Rough figures, taken from calculations and perturbed at random

α-aluminum(III) oxide, Ga-C pair (Ga_Al–C_O) / approximate HSE06 (remark: C_O–Ga_Al(+4) may not be converged) / ε(4+/3+) − E_v 1.53 eV
monoclinic ordered Hf0.5Zr0.5O2 (Pc), Ta-Ga pair (Ta_Hf–Ga_Hf), ordered alloy phase / approximate HSE06 (remark: some electrons of Ga_Hf–Ta_Hf(-4) may be the host's own; some electrons of Ga_Hf–Ta_Hf(-5) may be the host's own; Ga_Hf–Ta_Hf(-5) may not be converged; the host may rearrange around Ga_Hf–Ta_Hf(-5); the host may rearrange around Ga_Hf–Ta_Hf(-4)) / ε(4-/5-) − E_v 5.09 eV